Machine-learning estimates, not calculations

Calculations on the interface between Zn(0001) and Al2SiO5(101) with ML-predicted r²SCAN+rVV10 (remark: this method failed a lab check: a work of adhesion's change between two substrates) yield a work of separation of 0.34 J/m². With ML-predicted r²SCAN+rVV10, we obtain for Pm-3m CoGa(110) on Pm-3m ErMg(100) a work of separation of 3.08 J/m². With ML-predicted r²SCAN+rVV10, we obtain for Se(10-10) (P3_121) on a MgGeP2(110) (I-42d) substrate a work of separation of 0.62 J/m². With ML-predicted r²SCAN+rVV10, we obtain for ZrO2(001) (P4_2/nmc) on a KNbO3(100) (Amm2) substrate a work of separation of 0.68 J/m². Calculations on the interface between Co(0001) and Ni2Si(100) with ML-predicted r²SCAN+rVV10 (remark: this method has passed no lab check, and failed one on pairs that react) yield a work of separation of 3.65 J/m². Calculations on YSi2(103) (I4_1/amd) on a TiO2(100) (P4_2/mnm) substrate with ML-predicted r²SCAN+rVV10 (remark: this method failed a lab check: work of separation) yield a work of separation of 0.89 J/m². Calculations on Pm-3n Mo3Si(100) on P6/mmm ZrB2(10-11) with ML-predicted r²SCAN+rVV10 yield a work of separation of 3.7 J/m². Calculations on P-62m TaN(11-20) on Pm-3m NbIr3(100) with ML-predicted r²SCAN+rVV10 yield a work of separation of 3.82 J/m². Calculations on Ni3Sn4(100) (C2/m) on a ZrO2(001) (P4_2/nmc) substrate with ML-predicted r²SCAN+rVV10 (remark: this method failed a lab check: work of separation) yield a work of separation of 1.1 J/m². Calculations on Ba3SnO(110) (Pm-3m) on a TbHg(100) (Pm-3m) substrate with ML-predicted r²SCAN+rVV10 yield a work of separation of 1.2 J/m². Calculations on Hf5Te4(110) (I4/m) on a TaNi2(001) (I4/mmm) substrate with ML-predicted r²SCAN+rVV10 yield a work of separation of 2.34 J/m². With ML-predicted r²SCAN+rVV10, we obtain for Ti(10-10) (P6_3/mmc) on a NbTe2(10-1) (C2/m) substrate a work of separation of 2.2 J/m². Calculations on LiRhO2(10-14) (R-3m) on a BN(0001) (P6_3/mmc) substrate with ML-predicted r²SCAN+rVV10 yield a work of separation of 0.69 J/m². With ML-predicted r²SCAN+rVV10, we obtain for V2C(010) (Pbcn) on a CsPbCl3(110) (Pm-3m) substrate (remark: this method failed a lab check: work of separation) a work of separation of 1.77 J/m². With ML-predicted r²SCAN+rVV10, we obtain for P63/mmc CuS(0001) on P-6m2 MoP(10-10) a work of separation of 1.6 J/m². Calculations on NdSb(100) (Fm-3m) on a NaCl(100) (Fm-3m) substrate with ML-predicted r²SCAN+rVV10 (remark: this method failed a lab check: work of separation) yield a work of separation of 0.21 J/m². Calculations on Pa(110) (I4/mmm) on a Zr5Al3C(10-10) (P6_3/mcm) substrate with ML-predicted r²SCAN+rVV10 yield a work of separation of 3 J/m². With ML-predicted r²SCAN+rVV10, we obtain for CsCuO(100) (Cmcm) on a ZrO2(100) (Pca2_1) substrate a work of separation of 1.07 J/m². Calculations on Bi2Se3O10(100) (C2/c) on a Si(100) (Fd-3m) substrate with ML-predicted r²SCAN+rVV10 yield a work of separation of 2.46 J/m². With ML-predicted r²SCAN+rVV10, we obtain for TaN(11-20) (P-6m2) on an Ir2P(111) (Fm-3m) substrate a work of separation of 3.6 J/m². With ML-predicted r²SCAN+rVV10, we obtain for F-43m HfPdSn(100) on Pa-3 RuTe2(100) a work of separation of 2.05 J/m². With ML-predicted r²SCAN+rVV10, we obtain for the interface between Au(001) and CaTiO3(001) (remark: this method failed a lab check: a work of adhesion's change between two substrates) a work of separation of 0.77 J/m². Calculations on the interface between Ce(111) and LaAlO3(11−20) with ML-predicted r²SCAN+rVV10 (remark: this method failed a lab check: a work of adhesion's change between two substrates) yield a work of separation of 1.85 J/m². With ML-predicted r²SCAN+rVV10, we obtain for Fm-3m Cu(110) on Fm-3m HoN(100) (remark: this method failed a lab check: work of separation) a work of separation of 1.77 J/m².